ML estimates for known or invented materials

ML-r2SCAN+rVV10 with HSE06 band edges predicts that Fd-3m LaPt2(100) on I4/mmm Nd2O2Te(102) (remark: this method failed a lab check; 4f levels left out) has a hole barrier of 1.25 eV.

ML-r2SCAN+rVV10 with HSE06 band edges gives Fddd TiGe2(111) on R-3c NaNO3(11-20) (remark: this method failed a lab check) a hole barrier of 3.90 eV.

ML-r2SCAN+rVV10 with HSE06 band edges predicts that a film of cubic palladium(111) on orthorhombic antimony trisulfide (100) (remark: this method failed a lab check) has a hole barrier of 0.94 eV.

ML-r2SCAN+rVV10 with HSE06 band edges gives a film of cubic tantalum(110) on cubic silver molybdate (111) (remark: this method failed a lab check) a hole barrier of 2.08 eV.

ML-r2SCAN+rVV10 with HSE06 band edges predicts that a film of cubic TbHg(110) on orthorhombic TiP₂S₆(100) (remark: this method failed a lab check; 4f levels left out) has a hole barrier of 1.86 eV.

ML-r2SCAN+rVV10 with HSE06 band edges gives a film of titanium disilicide (010) [Fddd] on orthorhombic antimony trisulfide (100) (remark: this method failed a lab check) a hole barrier of 1.22 eV.

ML-r2SCAN+rVV10 with HSE06 band edges predicts that a film of cubic aluminum(110) on orthorhombic barium cerate (010) (remark: this method failed a lab check) has a hole barrier of 3.03 eV.

ML-r2SCAN+rVV10 with HSE06 band edges gives a film of cubic zirconium nitride (100) on hexagonal MgMoN₂(101̄0), coincidence cell 4 (remark: this method failed a lab check) a hole barrier of 0.05 eV.

ML-r2SCAN+rVV10 with HSE06 band edges gives P63/mmc Ti2InN(0001) on Pm-3m SrMnO3(110) (remark: this method failed a lab check) a hole barrier of 1.89 eV.

ML-r2SCAN+rVV10 with HSE06 band edges gives a film of cubic SrTl(100) on orthorhombic barium metaplumbate (100) (remark: this method failed a lab check) a hole barrier of 1.80 eV.

ML-r2SCAN+rVV10 with HSE06 band edges gives a film of cubic cesium(110) on cubic calcium fluoride (111) (remark: this method failed a lab check) a hole barrier of 8.00 eV.

ML-r2SCAN+rVV10 with HSE06 band edges predicts that a film of cubic titanium carbide (100) on orthorhombic zinc silicon nitride (010) (remark: this method failed a lab check) has a hole barrier of 2.44 eV.

ML-r2SCAN+rVV10 with HSE06 band edges predicts that a film of cubic PdCu₃(110) on hexagonal thallium indium disulfide (0001) (remark: this method failed a lab check) has a hole barrier of 0.84 eV.

ML-r2SCAN+rVV10 with HSE06 band edges gives Pnma Ni2Si(100) on Pnma Ca3AsN(100) (remark: this method failed a lab check) a hole barrier of 0.53 eV.

ML-r2SCAN+rVV10 with HSE06 band edges gives a film of cubic silver(110) on hexagonal actinium bromide (101̄0) (remark: this method failed a lab check) a hole barrier of 3.70 eV.

ML-r2SCAN+rVV10 with HSE06 band edges predicts that Pnma Ni2Si(001) on I-42d CuGaTe2(110) (remark: this method failed a lab check) has a hole barrier of 0.47 eV.

ML-r2SCAN+rVV10 with HSE06 band edges predicts that a film of hexagonal chromium nitride (101̄0) on orthorhombic gadolinium aluminate (001) (remark: this method failed a lab check; 4f levels left out) has a hole barrier of 3.82 eV.

ML-r2SCAN+rVV10 with HSE06 band edges predicts that a film of cubic iridium(111) on cubic barium fluoride (111), coincidence cell 2 (remark: this method failed a lab check) has a hole barrier of 4.86 eV.

ML-r2SCAN+rVV10 with HSE06 band edges predicts that a film of tetragonal NbPd₃(001) on monoclinic zirconia(110) (remark: this method failed a lab check) has a hole barrier of 4.02 eV.

ML-r2SCAN+rVV10 with HSE06 band edges gives a film of cubic aluminum(100) on tetragonal terbium phosphate (100) (remark: this method failed a lab check; 4f levels left out) a hole barrier of 5.17 eV.

ML-r2SCAN+rVV10 with HSE06 band edges predicts that a film of tetragonal diiron boride (001) on rhombohedral Sb₂TeSe₂(0001) (remark: this method failed a lab check) has a hole barrier of 0.62 eV.

ML-r2SCAN+rVV10 with HSE06 band edges predicts that a film of cubic copper(100) on cubic gallium antimonide (100) (remark: this method failed a lab check) has a hole barrier of 0.02 eV.

ML-r2SCAN+rVV10 with HSE06 band edges gives a film of cubic YNi₂(111) on hexagonal silicon nitride (0001) (remark: this method failed a lab check) a hole barrier of 2.36 eV.

ML-r2SCAN+rVV10 with HSE06 band edges predicts that a film of tetragonal Hf₂Ge(101) on monoclinic CaGa₄O₇(110) (remark: this method failed a lab check) has a hole barrier of 4.14 eV.